Approximate values from a learned model for known or invented materials (not first-principles results):

| compound | symmetry | system | theory | remark | transition level ε(+1/0) measured from the VBM [eV] |
|---|---|---|---|---|---|
| tetragonal AgErTe2 | P-42_1m | Er_i | ML-HSE06 | further charges may be stable; 4f levels left out | 1.46 |
| monoclinic TiHf2S6 | C2/m | Ge_S | ML-r2SCAN+rVV10 with HSE06 band edges | further charges may be stable | 0.86 |